Estimates, from a fitted model

For each compound: ML-estimated band gap [eV]; ML-estimated thermal conductivity k [W/(m K)]; ML-estimated formation energy [eV/atom]; ML-estimated Debye temperature [K]
Cs₂AgBiBr₂.₅I₃.₅, 2.07 0.299 -1.09 123
RbGdCdSe₃, 2.71 1.00 -1.53 173
Ba₅GeS₇, 2.89 0.92 -2.02 234
Ga₀.₉Al₀.₁AgO₂, 2.62 4.20 -1.53 372
PdC₂, 1.58 35.7 0.34 397
Cs₀.₈Mn₁.₄₄Cd₀.₁₆Se₂, 2.19 0.94 -1.07 165
TiRhSb, 1.44 14.3 -0.88 332
I-4 Ag2ZnHf0.2Ge0.8S4, 2.47 0.56 -0.56 243
Ba3P1.94V0.06O8, 3.74 2.23 -3.21 350
V₂NiS₂O₁₀, 2.12 3.26 -1.86 490
Pna2₁ CoHgSI, 1.67 1.18 -0.32 142
Li₃SbO₂.₁₃S₀.₈₇, 3.43 1.76 -1.74 344
BeSiP₂, 2.02 65 -0.50 657
Cs₂Ag₀.₀₆Cu₁.₉₄Y₂Se₅, 1.78 0.85 -1.52 201
AlBiS₃, 1.64 0.95 -0.80 227
As₀.₈₉P₀.₁₁, 0.54 4.12 0.00 252
OsTe2O9, 2.00 11.2 -1.00 445
K₄PClO₈, 6.56 0.98 -1.78 308
Y₀.₀₂Al₀.₉₈N, 5.90 36.9 -1.63 909
GaFeNiS₄, 0.69 2.66 -0.69 333
Fe₄.₅Ni₀.₅O₈, 2.05 8.8 -1.66 573
Cs₂AgBi₀.₄Sb₀.₆Br₆, 2.14 0.336 -1.23 138
Ag₁.₆Na₀.₄Se, 0.91 0.305 -0.37 164
ZnO0.97F0.03, 3.33 24.5 -1.83 415